Surrogate-model predictions

Q: What does ML-predicted HSE06 hybrid DFT give for a nearest-neighbor V(Ga)–O(i) pair in beta-Ga2O3?
A: The E_bind (> 0 is attractive) for V(Ga) (q = -3) + O(i) (q = 0) ⇌ (V(Ga)–O(i)) (q = -3) is 0.78 eV.

Q: What does estimated HSE06 hybrid DFT give for Mg on Ge's site next to Sn on Ge's site in α-quartz GeO2 [P3121]?
A: The E_bind (> 0 is attractive) for Mg(Ge) (q = -1) + Sn(Ge) (q = 0) ⇌ (Mg(Ge)–Sn(Ge)) (q = -1) is 0.26 eV.